Estimates, from a fitted model

For each compound: ML-estimated a lattice parameter [Å]; ML-estimated bulk modulus B [gigapascals]; ML-estimated formation energy [eV per atom]; ML-estimated highest zone-centre phonon frequency [cm-1]; ML-estimated thermal conductivity [W/(m K)]
Ni0.94Mn0.06 (space group #225) = 5.47 188 -0.04 300 79
As12 Ca1 Os4 (space group #204) = 8.4 142 -0.36 305 3.55
Br1 F6 Ta3 (space group #205) = 8.7 59 -2.49 588 2.27
Na6 S4 Zn1 (space group #186) = 8.7 34.0 -1.27 318 2.28
As4 Cl6 Cu6 Sn1 (space group #198) = 9.1 45.0 -0.53 292 1.00
K2 Sb1 (space group #129) = 8.3 15.8 -0.54 167 0.95
Al4 Be4 Bi12 Cs1 O28 (space group #215) = 8.7 83 -1.97 956 1.45
Li6VClO5 (space group F-43m) = 7.6 56 -2.34 864 3.02
Mn2.66Rh5Si1.5B0.5 (space group #127) = 8.4 204 -0.61 428 14.8
K2Ba2C3O9 (space group R3) = 7.9 37.6 -2.30 1395 1.56
Al1 Nb2 Zr1 (space group #225) = 6.05 138 -0.27 321 13.6
Al4 Er1 Gd1 Hf1 Ta1 (space group #225) = 6.10 96 -0.45 320 17.5
Cd3 Ir1 Y10 (space group #194) = 10.3 56 -0.36 172 0.97
Ba1 Ga12 Os4 (space group #204) = 8.0 116 -0.30 278 4.19
Lu0.8Sc0.2SbPd2 (space group #225) = 6.8 118 -0.94 198 11.5
Ag0.096Cu0.864InTe2 (space group #122) = 6.21 41.2 -0.33 182 2.74
Fe2 Pt1 (space group #194) = 3.30 168 -0.15 250 33.3
Al3 Ga1 La1 (space group #107) = 4.44 76 -0.48 352 31.0
Eu1 F1 Na1 S1 (space group #129) = 4.17 47.5 -2.75 285 2.34